Estimates from a network trained on simulations (not first-principles results):

ML-r²SCAN run on PdRh₁₅ in P6̄m2, no. 187 finished: Drude plasma energy ħΩ_p = 7.1 eV
ML-r²SCAN run on Zn₃Y/a-HfO₂ stack (remark: a learned potential made the glass) finished: work per unit area to separate the interface without relaxation = 2.4 J/m2
ML-r²SCAN run on As₂CrGa in Pmmm, no. 47 (remark: without LO-TO splitting) finished: top zone-centre optical mode = 276 cm^-1
ML-r²SCAN run on Yb₂GeSe₂SO₂ in P6̄m2, no. 187 (remark: without LO-TO splitting) finished: top zone-centre optical mode = 660 cm^-1
ML-r²SCAN run on RhPdHfNi in P4mm, no. 99, neutral Ni vacancy (V_Ni), Ni-rich limit finished: energy of formation = 1.3 eV
ML-DD-r2SCANH with spin-orbit coupling run on AlHfTe in F-43m finished: estimated bandgap = 0.2 eV
an ML model of a dielectric-dependent hybrid + spin-orbit coupling run on SrTiO₃/KTa₀.₅Sb₀.₅O₃ heterojunction on a (001) KNbO₃ substrate (remark: this method failed a lab check) finished: valence band offset ΔE_v (positive if lower in KTa₀.₅Sb₀.₅O₃) = 0.8 eV
ML-r2SCAN+rVV10 with HSE06 band edges run on cubic NaBr(100) grown on cubic BeSe(100) finished: valence band offset ΔE_v (positive if lower in BeSe) = -2.5 eV
ML-r2SCAN+rVV10 with HSE06 band edges run on cubic AgCl(100) grown on tetragonal Cu₂ZnSnS₄(001), lattice match 2 finished: valence band offset ΔE_v (positive if lower in Cu₂ZnSnS₄) = -0.7 eV
ML-r2SCAN+U run on Cr₃V₅O₁₂ in I2₁3, no. 199 finished: hole effective mass = 7 m_e
ML-r2SCAN+rVV10 run on Mg₃MnSe₄ in Pmn2₁, no. 31, absolute temperature 300 K finished: lattice thermal conductivity κ_pure of isotopically pure material = 12 W m-1 K-1
ML-HSE run on Cd2Ge2AsP3 in C2, (100) surface, from the bulk band edges finished: ionization potential = 5.6 eV